Surrogate-model predictions

According to surrogate HSE06, Na on Mg's site next to Se on O's site in MgO (Fm-3m) has a binding energy (isolated defects minus complex) for (Na<sub>Mg</sub>–Se<sub>O</sub>)<sup>+3</sup> from Na<sub>Mg</sub><sup>0</sup> + Se<sub>O</sub><sup>+3</sup> of 1.92 eV. According to ML-predicted HSE06, Al on Si's site next to Lu on Si's site in alpha-quartz SiO2 (P3221) has a binding energy (isolated defects minus complex) for (Al<sub>Si</sub>–Lu<sub>Si</sub>)<sup>+1</sup> from Al<sub>Si</sub><sup>0</sup> + Lu<sub>Si</sub><sup>+1</sup> of 1.08 eV. According to ML-HSE06, a C<sub>i</sub>-O<sub>i</sub> pair in beta-gallium oxide (C2/m) has a binding energy (isolated defects minus complex) for (C<sub>i</sub>–O<sub>i</sub>)<sup>0</sup> from C<sub>i</sub><sup>0</sup> + O<sub>i</sub><sup>0</sup> of 2.39 eV. At the ML-predicted HSE06 level, As on Zr's site next to Ca on Zr's site in HfZrO4 (Pc) (an ordered alloy) shows a binding energy (isolated defects minus complex) for neutral pair from neutral constituents of 3.02 eV. According to ML-HSE06, a F<sub>O</sub>-La<sub>Hf</sub> pair in monoclinic hafnium oxide has a binding energy (isolated defects minus complex) for (F<sub>O</sub>–La<sub>Hf</sub>)<sup>0</sup> from F<sub>O</sub><sup>+1</sup> + La<sub>Hf</sub><sup>-1</sup> of 0.56 eV. At the surrogate HSE06 level, an As<sub>N</sub>-Nb<sub>Ga</sub> pair in wurtzite gallium nitride (P6<sub>3</sub>mc) shows a binding energy (isolated defects minus complex) for (As<sub>N</sub>–Nb<sub>Ga</sub>)<sup>+2</sup> from As<sub>N</sub><sup>0</sup> + Nb<sub>Ga</sub><sup>+2</sup> of 0.25 eV. At the estimated HSE06 level, a P<sub>Al</sub>-Na<sub>i</sub> pair in wurtzite aluminum nitride shows a binding energy (isolated defects minus complex) for (P<sub>Al</sub>–Na<sub>i</sub>)<sup>-2</sup> from P<sub>Al</sub><sup>-2</sup> + Na<sub>i</sub><sup>+1</sup> + e⁻ of 2.25 eV. According to surrogate HSE06, a Ge<sub>Cd</sub>-Sr<sub>Cd</sub> pair in cubic cadmium telluride has a binding energy (isolated defects minus complex) for Fermi level at the conduction band minimum of 0.22 eV. According to estimated HSE06, Ca on Ga's site next to Hf on Ga's site in zinc-blende GaAs (F-43m) has a binding energy (isolated defects minus complex) for (Ca<sub>Ga</sub>–Hf<sub>Ga</sub>)<sup>0</sup> from Ca<sub>Ga</sub><sup>-1</sup> + Hf<sub>Ga</sub><sup>+1</sup> of 0.31 eV. According to surrogate HSE06, a vacancy of Zr next to interstitial Cr in monoclinic ZrO2 (P21/c) has a binding energy (isolated defects minus complex) for Fermi level in the middle of the gap of 4.39 eV. According to ML-predicted HSE06, a complex of bromine on the nitrogen site and interstitial vanadium in h-boron nitride has a binding energy (isolated defects minus complex) for (Br<sub>N</sub>–vanadium<sub>i</sub>)<sup>-1</sup> from Br<sub>N</sub><sup>0</sup> + vanadium<sub>i</sub><sup>-1</sup> of 1.37 eV. At the estimated HSE06 level, a Re<sub>Al</sub>-Ti<sub>Al</sub> pair in α-alumina shows a binding energy (isolated defects minus complex) for (Re<sub>Al</sub>–Ti<sub>Al</sub>)<sup>-1</sup> from Re<sub>Al</sub><sup>0</sup> + Ti<sub>Al</sub><sup>-1</sup> of 0.83 eV. According to ML-HSE06, a complex of tantalum on the carbon site and vanadium on the carbon site in 4H-silicon carbide (P6<sub>3</sub>mc) has a binding energy (isolated defects minus complex) for neutral pair from neutral constituents of 1.1 eV. According to surrogate HSE06, I on O's site next to Sr on Ce's site in ceria (CeO2) (Fm-3m) has a binding energy (isolated defects minus complex) for (I<sub>O</sub>–Sr<sub>Ce</sub>)<sup>+4</sup> from I<sub>O</sub><sup>+3</sup> + Sr<sub>Ce</sub><sup>+1</sup> of 1.14 eV. At the ML-HSE06 level, a complex of vanadium at a substitutional site and interstitial sodium in α-germanium shows a binding energy (isolated defects minus complex) for Fermi level at the conduction band minimum of 0.58 eV. According to ML-HSE06, a Ta<sub>La</sub>-O<sub>i</sub> pair in hexagonal lanthanum oxide has a binding energy (isolated defects minus complex) for (Ta<sub>La</sub>–O<sub>i</sub>)<sup>+2</sup> from Ta<sub>La</sub><sup>+2</sup> + O<sub>i</sub><sup>0</sup> of 0.22 eV. At the estimated HSE06 level, a Co<sub>i</sub>-F<sub>i</sub> pair in c-silicon shows a binding energy (isolated defects minus complex) for Fermi level at the conduction band minimum of 0.89 eV. At the ML-estimated HSE06 level, a B<sub>Al</sub>-Ga<sub>Al</sub> pair in rhombohedral perovskite lanthanum aluminate shows a binding energy (isolated defects minus complex) for neutral pair from neutral constituents of 0.12 eV. According to ML-estimated HSE06, a Li<sub>Si</sub>-K<sub>i</sub> pair in Si<sub>2</sub>N<sub>2</sub>O (disilicon dinitride oxide) (Cmc2<sub>1</sub>) has a binding energy (isolated defects minus complex) for Fermi level at the conduction band minimum of 0.67 eV. At the ML-HSE06 level, a C<sub>O</sub>-Cr<sub>i</sub> pair in bixbyite indium oxide shows a binding energy (isolated defects minus complex) for (C<sub>O</sub>–Cr<sub>i</sub>)<sup>+2</sup> from C<sub>O</sub><sup>+2</sup> + Cr<sub>i</sub><sup>0</sup> of 1.3 eV. At the ML-predicted HSE06 level, a La<sub>Zr</sub>-Nb<sub>Si</sub> pair in zircon-type ZrSiO<sub>4</sub> shows a binding energy (isolated defects minus complex) for (La<sub>Zr</sub>–Nb<sub>Si</sub>)<sup>-2</sup> from La<sub>Zr</sub><sup>-1</sup> + Nb<sub>Si</sub><sup>-1</sup> of 0.03 eV. At the ML-HSE06 level, a Ba<sub>Ti</sub>-S<sub>O</sub> pair in anatase titanium dioxide (I4<sub>1</sub>/amd) shows a binding energy (isolated defects minus complex) for (Ba<sub>Ti</sub>–S<sub>O</sub>)<sup>0</sup> from Ba<sub>Ti</sub><sup>-2</sup> + S<sub>O</sub><sup>+2</sup> of 0.95 eV. According to ML-estimated HSE06, a C<sub>Si</sub>-Co<sub>i</sub> pair in zincblende Si<sub>0.5</sub>Ge<sub>0.5</sub> (atomically ordered alloy) has a binding energy (isolated defects minus complex) for (C<sub>Si</sub>–Co<sub>i</sub>)<sup>+1</sup> from C<sub>Si</sub><sup>0</sup> + Co<sub>i</sub><sup>+1</sup> of 0.1 eV. According to ML-HSE06, a Se<sub>O</sub>-Ga<sub>i</sub> pair in InGaZnO<sub>4</sub> (IGZO) (P2/m) (atomically ordered alloy) has a binding energy (isolated defects minus complex) for (Se<sub>O</sub>–Ga<sub>i</sub>)<sup>+3</sup> from Se<sub>O</sub><sup>0</sup> + Ga<sub>i</sub><sup>+3</sup> of 0.52 eV. At the ML-predicted HSE06 level, a complex of a vacant tungsten site and interstitial vanadium in 2H-tungsten diselenide shows a binding energy (isolated defects minus complex) for Fermi level at the conduction band minimum of 2.89 eV. According to estimated HSE06, N on S's site next to a vacancy of Zn in zinc-blende ZnS (F-43m) has a binding energy (isolated defects minus complex) for (N<sub>S</sub>–Va<sub>Zn</sub>)<sup>0</sup> from N<sub>S</sub><sup>0</sup> + Va<sub>Zn</sub><sup>0</sup> of 1 eV.